Estimates for ideal, clean interfaces

Calculations on RbLuO2 (10-14) covered by Mo5Si3 (110) with ML-predicted r2SCAN+rVV10 (remark: this method failed a lab check: work of separation) yield a work of separation of 1.04 J/m².

Calculations on CaCd2P2 (10-11) covered by Co2MnSn (100) with ML-predicted r2SCAN+rVV10 (remark: this method failed a lab check: work of separation) yield a work of separation of 2.32 J/m².

Calculations on Si3Ge (112) [diamond structure (110)] covered by SrSnO3 (010) with ML-predicted r2SCAN+rVV10 yield a work of separation of 1.99 J/m².

With ML-predicted r2SCAN+rVV10, we obtain for Fm-3m Ag(111) on Fm-3m SrCl2(111) (remark: this method failed a lab check: work of separation) a work of separation of 0.38 J/m².

Calculations on Ag (001) bonded to FeSi-type CoSi (001) with ML-predicted r2SCAN+rVV10 (remark: this method has passed no lab check, and failed one on pairs that react) yield a work of separation of 2.21 J/m².

Calculations on Co2B (211) covered by Ho (10-10) with ML-predicted r2SCAN+rVV10 yield a work of separation of 3.95 J/m².

Calculations on BaF2 (111) covered by TbHg (100) with ML-predicted r2SCAN+rVV10 (remark: this method failed a lab check: work of separation) yield a work of separation of 0.74 J/m².

Calculations on Cs2O (0001) covered by AlInN2 (010) [wurtzite (10-10)] with ML-predicted r2SCAN+rVV10 yield a work of separation of 0.5 J/m².

Calculations on Tm2O2S (01-11) covered by ErMg (100) with ML-predicted r2SCAN+rVV10 (remark: this method failed a lab check: work of separation) yield a work of separation of 2.39 J/m².

With ML-predicted r2SCAN+rVV10, we obtain for Ir (111) covered by RuB2 (100) a work of separation of 4.67 J/m².

Calculations on InSb (111)A covered by MgB9N (0001) with ML-predicted r2SCAN+rVV10 yield a work of separation of 0.96 J/m².

With ML-predicted r2SCAN+rVV10, we obtain for PbSb2O6 (11-20) covered by MoSi2 (001) (remark: this method failed a lab check: work of separation) a work of separation of 2.66 J/m².

With ML-predicted r2SCAN+rVV10, we obtain for Pnma PtGe(001) on P63/mmc Er(0001) a work of separation of 3.65 J/m².

Calculations on PtAs2 (110) covered by InP (110) with ML-predicted r2SCAN+rVV10 yield a work of separation of 1.53 J/m².

Calculations on Pm-3m Ni3Ge(111) on P-3m1 SiTe2(0001) with ML-predicted r2SCAN+rVV10 yield a work of separation of 1.58 J/m².

Calculations on Ce (111) bonded to TiAl-ended antiperovskite-type Ti3AlC (001) with ML-predicted r2SCAN+rVV10 (remark: this method has passed no lab check, and failed one on pairs that react) yield a work of separation of 2.56 J/m².

Calculations on ZrPtGe (100) covered by NiSi2 (110) with ML-predicted r2SCAN+rVV10 yield a work of separation of 3.42 J/m².

With ML-predicted r2SCAN+rVV10, we obtain for P6/mmm TiB2(10-11) on Pm-3n Cr3Si(100) a work of separation of 4.03 J/m².

Calculations on Hf5Ge3 (0001) covered by As (0001) with ML-predicted r2SCAN+rVV10 yield a work of separation of 2.6 J/m².

With ML-predicted r2SCAN+rVV10, we obtain for TiSi2 (010) (Cmcm) covered by W5Si3 (110) a work of separation of 4.11 J/m².

Calculations on Ba2SnO4 (001) covered by Ta (110) with ML-predicted r2SCAN+rVV10 (remark: this method failed a lab check: work of separation) yield a work of separation of 1.16 J/m².

Calculations on SnSe2 (0001) covered by AgCuS (001) with ML-predicted r2SCAN+rVV10 yield a work of separation of 0.48 J/m².

Calculations on YNi2 (111) covered by TiTe2 (0001) with ML-predicted r2SCAN+rVV10 yield a work of separation of 1.93 J/m².

With ML-predicted r2SCAN+rVV10, we obtain for Ba (110) bonded to rock salt-type CaO (001) (remark: this method failed a lab check: a work of adhesion's change between two substrates) a work of separation of 0.42 J/m².